| Formula | Symmetry | Theory | Remark | Result |
|---|---|---|---|---|
| SrNi2V2O8 | R-3 | ML-GW (G0W0@r²SCAN) | - | estimated E_gap 3.83 eV |
| bilayer Lu2Te | - | ML-r²SCAN+rVV10 | this method failed a lab check | reversible work of separation per unit interface area 0.411 J/m^2 |
| NaAu2PSe4 | I222 | ML-r²SCAN+rVV10 | - | conduction-band effective mass 0.47 m_e |
| LaUSe2(01-15) slab | R-3m | an ML model of the study of adsorption in HSE06+D4 (starting from r²SCAN's structures) | - | oxygen adsorption energy E_ads at the HSE06-D4 level -2.19 eV |